Estimates for ideal, clean interfaces

With ML-r²SCAN+rVV10, we obtain for P6/mmm CoSn(0001) on Pm-3m Cu3Au(100) a work of separation of 3.4 J/m².
Calculations on RuAl(110) on IrO2(100) (rutile structure) with ML-r²SCAN+rVV10 (remark: this method has passed no lab check, and failed one on pairs that react) yield a work of separation of 3.57 J/m².
Calculations on I4/mmm Th2N2Te(101) on R-3m RbDyS2(0001) with ML-r²SCAN+rVV10 yield a work of separation of 0.75 J/m².
Calculations on I4/mmm Hf3Te2(001) on Pm-3m TbHg(111) with ML-r²SCAN+rVV10 yield a work of separation of 1.31 J/m².
With ML-r²SCAN+rVV10, we obtain for Pm-3n V3Sb(100) on I4/mcm Fe2B(001) a work of separation of 4.92 J/m².
With ML-r²SCAN+rVV10, we obtain for P4/mmm FePd(101) on P6/mmm SrPd5(10-10) a work of separation of 3.31 J/m².
With ML-r²SCAN+rVV10, we obtain for P63/mmc PdTe(0001) on P4/nmm LiOH(001) (remark: this method failed a lab check: work of separation) a work of separation of 0.23 J/m².
With ML-r²SCAN+rVV10, we obtain for P4/mbm YB4(100) on I4/mcm Ir3Si(110) a work of separation of 4.15 J/m².